According to ML-r²SCAN, intermetallic TiNiRuAg in I$\bar{4}$m2 has a reflectivity at 450 nm of 60.7 %.
According to ML-r²SCAN+rVV10, Na2FeCl5 in Cmcm has a predicted E$_{g}$ (with SOC) of 1.71 eV.
At the ML-r²SCAN+rVV10 level, C$_{4}$H$_{12}$AlIn in P2$_{1}$/c shows a C66 of 3.7 GPa.
According to ML-r²SCAN, Lu6N in P-31m has a daylight transmittance of a 10 nm film of 30.7 %.
According to ML-r²SCAN, TmY$_{15}$O$_{24}$ (thulium yttrium oxide) in C2 (remark: 4f levels left out) has a predicted E$_{g}$^dir of 4.64 eV.
At the ML-r²SCAN level, intermetallic La$_{2}$PdAu in P2$_{1}$/m shows a minimum principal-axis bare plasma energy ħω_p,min of 3.80 eV.
According to ML-r²SCAN with HSE06 band edges, chlorine incorporated on the oxygen sublattice in ScNbO$_{4}$ (scandium niobium oxide) in P2/c (in the growth that favours it most) (remark: further charges may be stable) has a formation energy at the VBM for charge state -1 of 6.99 eV.
According to ML-r²SCAN+U, PtMnTeO$_{6}$ in P1 (at 300 K) has a lattice thermal conductivity of 12.2 W/m-K.
At the ML-r²SCAN shifted to the HSE06 gap level, LaK$_{3}$As$_{2}$O$_{6}$ in P$\bar{3}$m1 shows a refractive-index anisotropy at 589 nm of 0.076.
At the ML-r²SCAN+U level, Sr6Mg4Zn2Fe3Ir5 in P4/mmm shows a Curie–Weiss θ of 59 K.
According to ML-r²SCAN, a neutral nickel-site vacancy in intermetallic La$_{3}$Ni$_{2}$Rh$_{2}$Sn$_{4}$ in Immm (Ni-rich) has a net magnetic moment change Δμ of 0.00 Bohr magnetons.
At the ML-r²SCAN+rVV10 level, La$_{2}$AsSe in R$\bar{3}$m shows a bulk resistivity × electron mean free path of 20.1 ×10⁻¹⁶ Ω m².